{"formula": "SbGaO3", "sg": "Pcca", "xc": "ML-r²SCAN", "ΔH_f (incl. SOC) [eV per atom]": -1.7}